Approximate values from a learned model:

[ML-r2SCAN+U] Zn2CoTa2Se8 (space group C2/c) (remark: without LO-TO splitting): highest zone-center phonon frequency = 273 cm⁻¹